Neural-network predictions for possibly hypothetical materials (not simulated directly).

Formula, Symmetry, Method, Plasma frequency [eV]
LiCeB12, "P4mm, #99", ML-r2SCAN, 1.83
YZn9Ni6Pd4Ru, "I4/mmm, #139", ML-r2SCAN, 3.71
Ag2MnCaAs4, "I-4, #82", ML-r2SCAN, 2.65
Ir2InAs, Pmmn, ML-r2SCAN, 4.96
BaMg2PdAl, "P4/mmm, #123", ML-r2SCAN, 3.07
Pd2Al3, P-3m1, ML-r2SCAN, 5.92
Ca2RuAlN, "P4/mmm, #123", ML-r2SCAN, 4.38
Ba5CaMg3, "P63/mcm, #193", ML-r2SCAN, 1.82
Y2RhAu, "Amm2, #38", ML-r2SCAN, 4.07
NaCa2C6S2, P3, ML-r2SCAN, 3.11
BaSr5Zn13InNi2, "P3m1, #156", ML-r2SCAN, 2.75
CaYO, "C2/m, #12", ML-r2SCAN+rVV10, 2.45